Machine-learning estimates, not calculations

Formula  Functional  Remark  Interface separation energy [J/m²]
film of tetragonal CaO<sub>2</sub>(001) on trigonal Te(10-10)  ML-estimated r2SCAN+rVV10  -  0.27
film of rhombohedral LiPb(10-11) on ferroelectric orthorhombic ZrO<sub>2</sub>(110)  ML-estimated r2SCAN+rVV10  this method failed a lab check: work of separation  1.53
film of SnSe(010) (Cmcm) on trigonal Te(10-10)  ML-estimated r2SCAN+rVV10  -  0.36
film of rhombohedral LaCuO<sub>3</sub>(10-14) on scheelite CaWO<sub>4</sub>(001)  ML-estimated r2SCAN+rVV10  this method failed a lab check: work of separation  0.79
film of cubic MgPd(111) on hcp Lu(0001)  ML-estimated r2SCAN+rVV10  -  3.37
C2/m As2Te3(001) on R-3m RbLuSe2(0001)  ML-estimated r2SCAN+rVV10  -  0.38
film of orthorhombic CrSBr(001) on rhombohedral InBO<sub>3</sub>(10-11)  ML-estimated r2SCAN+rVV10  -  0.26
film of tetragonal V<sub>3</sub>B<sub>2</sub>(100) on fcc Au(100)  ML-estimated r2SCAN+rVV10  -  4.04